These calculated values have been blurred a little, so none is exact.

As for a Ge0.90625Si0.09375/GaAs0.75P0.125Sb0.125 heterostructure, strained to Ge (110), the Ev(Si0.09375Ge0.90625) - Ev(GaAs0.75P0.125Sb0.125) with approximate HSE06+SOC comes out at 0.4 eV.
Within the approximate HSE06+SOC approximation, the Ev(CdSe) - Ev(Hg0.125Zn0.625Cd0.25S0.1875Te0.8125) for a CdSe/Hg0.125Zn0.625Cd0.25S0.1875Te0.8125 heterostructure, strained to GaSb (001) takes the value -1.0 eV.
Entry for a GaSb/Al0.1875In0.8125As heterostructure, strained to InAs (001): approximate HSE06+SOC Ev(GaSb) - Ev(In0.8125Al0.1875As) = 0.74 eV.
For an Al0.125Ga0.875As0.5625Sb0.4375/GaSb0.4375As0.5625 heterostructure, strained to InP (001), we find the approximate HSE06+SOC Ev(Al0.125Ga0.875As0.5625Sb0.4375) - Ev(GaAs0.5625Sb0.4375) to be about -0.15 eV.
The approximate dielectric-dependent hybrid+SOC value of the Ev(PbZrO3) - Ev(SrHfO3) for a PbZrO3/SrHfO3 heterostructure, strained to SrHfO3 (001) is 1.05 eV.
Based on approximate HSE06+SOC, the Ev(In0.9375Ga0.0625P) - Ev(In0.5Ga0.5As0.75P0.25) for In0.9375Ga0.0625P/In0.5Ga0.5As0.75P0.25 on In0.3125Ga0.6875As(001) is estimated at about -0.5 eV.
If approximate HSE06+SOC is used for a Hg0.4375Cd0.25Mg0.3125Te/Mg0.0625Cd0.9375Te heterostructure, strained to CdTe (001), the resulting Ev(Hg0.4375Cd0.25Mg0.3125Te) - Ev(Cd0.9375Mg0.0625Te) is about 0.19 eV.
Property: Ev(In0.5Al0.5As0.5625Sb0.4375) - Ev(In0.0625Al0.9375P0.0625Sb0.9375); system: an In0.5Al0.5As0.5625Sb0.4375/In0.0625Al0.9375P0.0625Sb0.9375 heterostructure, strained to InAs (001); approximate HSE06+SOC value: about -0.3 eV.
According to approximate dielectric-dependent hybrid+SOC, the Ev(SrSnO3) - Ev(K0.5Na0.5NbO3) for SrSnO3/K0.5Na0.5NbO3 on K0.5Na0.5NbO3(001) equals -0.9 eV.
When a Ga0.375Al0.625Sb/AlSb heterostructure, strained to AlSb (001) is treated with approximate HSE06+SOC, the Ev(Al0.625Ga0.375Sb) - Ev(AlSb) is 0.30 eV.
